Surrogate-model predictions

At the surrogate r2SCAN+rVV10 level, C2/m Ti8Se3(001) on Fm-3m Pd(110) shows a work of separation W_sep of 4.2 J/m2.